crystal	space group	method	linear spin-splitting coefficient of the conduction band [eV Å]
C$_7$H$_{14}$NNaO$_9$Pb$_2$	P$\bar{1}$	ML-r2SCAN with spin–orbit coupling	0.0000
Na$_2$MgTe$_2$ (sodium magnesium telluride)	Ibam	ML-r2SCAN with spin–orbit coupling	0.0000
Li$_3$W$_2$N$_5$ (lithium tungsten nitride)	Cmc2$_1$	ML-r2SCAN with spin–orbit coupling	0.3276
LiTl2AgS4	I-4	ML-r2SCAN with spin–orbit coupling	0.0983